Machine-learning estimates for materials that may not exist (not simulated directly).

Task: estimate the ML-HSE06 + SOC result for the GaSb0.0625As0.9375–In0.0625Al0.8125Ga0.125As0.1875P0.8125 heterointerface grown on In0.375Al0.625As(001) (remark: this method failed a lab check).
Answer: valence band lineup (GaAs0.9375Sb0.0625 measured from In0.0625Al0.8125Ga0.125As0.1875P0.8125) 0.70 eV

Task: estimate the ML-r2SCAN+rVV10 result for Ga2AsP(100) [zincblende (110)] on a SrY2O4(001) substrate (remark: this method failed a lab check).
Answer: work of separation 1.02 J/m2

Q: What does ML-r2SCAN meta-GGA give for the Ni3Si/amorphous Al2O3 interface (remark: a learned potential made the glass)?
A: The unrelaxed interfacial separation energy per unit area is 1.30 J/m2.

Q: What does ML-r2SCAN meta-GGA give for Zr2PbTe [R-3m, No. 166]?
A: The bulk resistivity at room temperature is 48 micro-ohm cm.

Task: estimate the ML-DD-RSH-CAM result for a lithium substitutional on strontium in SrAu2O4 [I41/a, No. 88] (remark: further charges may be stable).
Answer: donor level (+/0) above Ev 0.47 eV

Q: What does ML-HSE06 hybrid DFT give for TlSnCl3 [R-3]?
A: The predicted Eg is 3.98 eV.

Task: estimate the ML-r2SCAN meta-GGA result for Sc3RuC4 on a GaP(100) substrate.
Answer: interfacial energy γ -0.34 J/m2

Q: What does ML-r2SCAN+rVV10 give for a (017) slab of Cs3Sn2Pb2 [Immm, No. 71]?
A: The workfunction is 2.14 eV.

Q: What does ML-r2SCAN meta-GGA give for CPt2S4 [R3m]?
A: The direction-averaged coefficient of linear thermal expansion (CLTE) at 300 K is 8.5 10⁻⁶/K.

Task: estimate the ML-HSE06 on a learned potential's paths result for N migration by the interstitial mechanism in CdMoSN2 [R3m] (path: the easiest).
Answer: Em 1.02 eV

Q: What does ML-r2SCAN+rVV10 give for Cu3VSe4(100) on a CaMg2N2(0001) substrate (remark: this method failed a lab check)?
A: The work of separation is 0.97 J/m2.

Q: What does ML-r2SCAN+rVV10 with HSE06 band edges give for a film of Y3Ge5(011) on Ba2HfS4(001) (remark: this method failed a lab check)?
A: The barrier height ΦBn is -0.48 eV.